{"formula": "Cu5Re3", "sg": "No. 65", "xc": "ML-r2SCAN meta-GGA", "shear modulus G [GPa]": 83}
{"formula": "AuInLa", "sg": "No. 189", "xc": "ML-r2SCAN meta-GGA", "shear modulus G [GPa]": 33.9}